Values estimated by a neural network for known or invented materials (not simulated directly).

| crystal | space group | theory | hole mass (along c) [m_e] |
|---|---|---|---|
| Cs<sub>3</sub>GaSb<sub>2</sub> | Ibam | ML-r2SCAN+rVV10 | 0.9 |
| C<sub>5</sub>H<sub>4</sub>CuN<sub>3</sub>O | Pnma | ML-r2SCAN+rVV10 | 6 |
| Y2H2Br3Cl | P3m1 | ML-r2SCAN+rVV10 | 1.5 |
| Na<sub>3</sub>La<sub>3</sub>SnS<sub>8</sub> | P-1 | ML-r2SCAN+rVV10 | 3 |